Surrogate-model predictions

Q: What does ML-predicted HSE06 give for the S_N-V_Ga complex in alpha-GaN (remark: shallow levels aren't counted)?
A: The thermodynamic -1/-2 level above the valence band is 1.89 eV.

Task: estimate the surrogate HSE06 result for a nearest-neighbor pair of a Si_O substitution and substitutional C on the Ge sublattice in rutile GeO2.
Answer: binding energy when E_F lies at the valence band's top 2.72 eV